Estimates, from a fitted model

# ML-estimated energy of formation [eV/atom]; ML-estimated Young's modulus [GPa]; ML-estimated average atomic volume [Å³/atom]
BaFe12Te19 | -0.28, 64, 23
tetragonal Nb5In3 (I4/mcm) | -0.07, 162, 19.2
CoAu3 | 0.10, 105, 15.6
LaCoPd5 | -0.46, 147, 16.8
TaSi | -0.51, 295, 15.1
CsAl3 | -0.10, 51, 28
SbHg2 | 0.02, 29.2, 26
SnCd3 | -0.01, 25.3, 23
trigonal CuI2 (copper diiodide) (P-3m1) | -0.22, 22.4, 32
orthorhombic MgH8Cl2Se4 (Pbcn) | -0.47, 13.8, 17.7
W6As5 | -0.12, 242, 16.4
ScTe2ClO5 | -1.91, 55, 16.7
ZrZn2O4 | -2.67, 168, 11.7
F11Hf2La | -4.13, 88, 15.0
RbBrO2F2 | -1.16, 20.3, 18.5
SnCl4 (tetrachlorostannane) | -1.07, 11.8, 32
CsSn0.4Sb0.6 (I41/acd) | -0.51, 16.7, 45
LaPb | -0.74, 66, 32
Br3C | 0.00, 12.4, 29
Sb4S10 | -0.21, 31.0, 25
Hf4N3 | -1.70, 339, 13.2
cubic Cu8Te44 (Pm-3n) | -0.02, 42.8, 30
orthorhombic YBi2 (Imma) | -0.67, 62, 29
YbF2 (ytterbium difluoride) | -4.04, 98, 14.6
Nb0.4905V0.4905B2 | -0.73, 563, 8.4
InBMo (Cmcm) | -0.20, 242, 13.9
Sr2Ga15Bi13 | -0.19, 48.0, 28
monoclinic Ga4TiO8 (C2/m) | -2.44, 212, 11.0
GaAs3O9 | -1.55, 80, 13.4
Mg2GeH2O5 | -2.22, 100, 10.5
Mo5Al3 | -0.24, 284, 15.0
TiCu0.37Si1.63 | -0.58, 239, 14.3